Q: What does ML-r2SCAN+rVV10 give for amorphous ZnInGaOx (Zn:In:Ga = 48:45:7) (remark: a learned potential made the glass)?
A: The density is 6.25 g/cm³.

Task: estimate the ML-r2SCAN+rVV10 result for SrHPO₄ [#14] (remark: without LO-TO splitting).
Answer: highest zone-center phonon frequency 2973 cm⁻¹

Task: estimate the ML-r2SCAN+rVV10 with HSE06 band edges result for cubic TiN(100) deposited on orthorhombic YFeO₃(110) (remark: this method failed a lab check).
Answer: electron barrier 0.92 eV

Task: estimate the ML-r2SCAN with HSE06 band edges result for 4H-SiC(0001̄) covered by YPd₃ (remark: this method failed a lab check).
Answer: electron barrier 1.48 eV

Q: What does ML-r2SCAN+rVV10 give for amorphous Ta₀.₄₇Ti₀.₃₅Bi₀.₁₂La₀.₀₆O₂.₁₅ (remark: a learned potential made the glass)?
A: The Young's modulus is 93 GPa.

Q: What does ML-r2SCAN+rVV10 give for Hg₂SiSe₄ [#189] (temperature: 300)?
A: The mean lattice thermal conductivity with one isotope of each element at 300 K by the Boltzmann equation in r2SCAN is 0.64 W/(m K).

Task: estimate the ML-HSE06 result for Li₂Ca₂AlSbTe₆ [#4].
Answer: predicted band gap 1.94 eV

Task: estimate the ML-r2SCAN result for Ca₆MgO₇(011̄5) surface [#166].
Answer: surface energy 1.07 J/m²